Crystal, Method, Remark, Work of separation per unit area [J/m2]
cubic NaBr(110) grown on cubic BeS(110), ML-r²SCAN+rVV10, this method failed a lab check, 0.24
hexagonal SrAg5(11-21) grown on tetragonal PbTiO3(100), ML-r²SCAN+rVV10, this method failed a lab check, 1.24
"tetragonal Co2B(101) grown on cubic CdTe(111)A, fit 2", ML-r²SCAN+rVV10, this method failed a lab check, 1.69
cubic Y2C3(100) grown on cubic NaBr(100), ML-r²SCAN+rVV10, this method failed a lab check, 0.52
Fm-3m Co2FeSi(100) on Fm-3m NbN(100), ML-r²SCAN+rVV10, this method failed a lab check, 4.08
"orthorhombic AuSn4(001) grown on cubic C(110), fit 3", ML-r²SCAN+rVV10, this method failed a lab check, 2.48
I4/mmm In(101) on Pm-3m ZrRh3(111), ML-r²SCAN+rVV10, this method failed a lab check, 3.01
cubic AcH2(111) grown on orthorhombic BaAu2P4(001), ML-r²SCAN+rVV10, this method failed a lab check, 1.86
cubic ZnGa2O4(110) grown on tetragonal CdZnTe2(100) [zincblende (110)], ML-r²SCAN+rVV10, this method failed a lab check, 0.75
tetragonal MgAs4(100) grown on cubic SrS(100), ML-r²SCAN+rVV10, this method failed a lab check, 0.47
hexagonal La(0001) grown on cubic GaAs(110), ML-r²SCAN+rVV10, this method failed a lab check, 2.12
"tetragonal NbAs(101) grown on cubic CsF(110), fit 2", ML-r²SCAN+rVV10, this method failed a lab check, 0.78
cubic Na2S(111) grown on hexagonal Hf(0001), ML-r²SCAN+rVV10, this method failed a lab check, 0.98
rhombohedral Bi2Te3(0001) grown on hexagonal BeO(10-10), ML-r²SCAN+rVV10, this method failed a lab check, 0.30
"Fd-3m Si(111) on R-3m KLuS2(10-14), fit 4", ML-r²SCAN+rVV10, this method failed a lab check, 1.05
trigonal HfSe2(0001) grown on orthorhombic TiSi(001), ML-r²SCAN+rVV10, this method failed a lab check, 0.73